Predictions of a model fitted to DFT (not calculations):

amorphous Pr1O0.33N0.78 on GaN / ML-r2SCAN with hybrid band edges (remark: a learned potential made the glass; this method failed a lab check; 4f levels left out) / conduction band discontinuity (insulator relative to the semiconductor) -0.01 eV
amorphous Zr0.6Pr0.4O1.31N0.33 on GaN / ML-r2SCAN with hybrid band edges (remark: a learned potential made the glass; this method failed a lab check; 4f levels left out) / conduction band discontinuity (insulator relative to the semiconductor) 1.16 eV
amorphous Hf0.8Ti0.2O2 on 3C-SiC / ML-r2SCAN with hybrid band edges (remark: a learned potential made the glass; this method failed a lab check) / conduction band discontinuity (insulator relative to the semiconductor) 1.78 eV
amorphous Si0.8Be0.2O1.8 on InGaAs2 / ML-r2SCAN with hybrid band edges (remark: a learned potential made the glass; this method failed a lab check) / conduction band discontinuity (insulator relative to the semiconductor) 4.71 eV
amorphous Si0.9Mg0.1O1.9 on 1L WSe2 / ML-r2SCAN with hybrid band edges (remark: a learned potential made the glass; this method failed a lab check) / conduction band discontinuity (insulator relative to the semiconductor) 2.14 eV
amorphous Al0.8Ge0.2O1.16N0.29 on 4H-SiC / ML-r2SCAN with hybrid band edges (remark: a learned potential made the glass; this method failed a lab check) / conduction band discontinuity (insulator relative to the semiconductor) 0.38 eV
amorphous Si0.6Ge0.4O2 on 4H-SiC / ML-r2SCAN with hybrid band edges (remark: a learned potential made the glass; this method failed a lab check) / conduction band discontinuity (insulator relative to the semiconductor) 1.66 eV
amorphous Al0.9Pr0.1O0.91N0.39 on 4H-SiC / ML-r2SCAN with hybrid band edges (remark: a learned potential made the glass; this method failed a lab check; 4f levels left out) / conduction band discontinuity (insulator relative to the semiconductor) 0.65 eV